{"compound": "FeNi2Si2", "space_group": "Pmma", "method": "ML-DFT-PBEsol", "electron-phonon resistivity at 300 K [μΩ-cm]": 26.6}
{"compound": "monoclinic GeS4", "space_group": "C2", "system": "Ge_S, in the growth that favours it most", "method": "ML-r²SCAN+rVV10 with HSE06 band edges", "remark": "further charges may be stable", "defect formation energy E^f for a mid-gap Fermi level [eV]": 1.55}